Please note that all values here are machine-learned estimates of the indicated method's results, not actual calculations or measurements. Some random noise has been added.

For the segregation energy (energy change on moving the dopant from inside the semiconductor to its most stable interface site) of the PdGa5/Si(110) heterointerface hosting a single Na interstitial (remark: an idealized interface), ML-r2SCAN yields -1.6 eV.
The short answer is that the ML-r2SCAN dopant segregation energy (best interface site relative to the semiconductor interior, negative if the interface is preferred) for an interface between Lu and Si(111) containing substitutional Sn (remark: an idealized interface) is -0.7 eV.
For reference, the ML-r2SCAN interfacial dopant segregation energy for a single S atom replacing Si at the boundary between Si(110) and a film of TiPt3 (remark: an idealized interface) is about -2.4 eV.
Modelling Be substituting for Si in the interfacial region of Lu/Si(111) (remark: an idealized interface) with ML-r2SCAN, one finds that the segregation energy per atom (most stable interface position minus a position inside the semiconductor) is -1.3 eV.
Checked the ML-r2SCAN interfacial dopant segregation energy for the Rh (fcc)/Ge(110) interface with one Bi atom in place of a host Ge atom (remark: an idealized interface) and got -1.2 eV.
